Estimates for ideal, clean interfaces

P$\bar{3}$m1 SnSe$_2$(0001) on top of Fmmm Rb$_2$P$_3$(111) | estimated r2SCAN+rVV10 | separation work 0.57 J/m2
P6$_3$/mmc Mg(10$\bar{1}$1) on top of P6$_3$/mmc Ti$_2$GaC(0001) | estimated r2SCAN+rVV10 | separation work 2.67 J/m2
Pmc21 InGaN2(100) [wurtzite (11-20)] on Pm-3m SrTiO3(110) | estimated r2SCAN+rVV10 | separation work 1.55 J/m2
I41/amd Sn(101) on P63/mmc Mg(10-10) | estimated r2SCAN+rVV10 | separation work 1.32 J/m2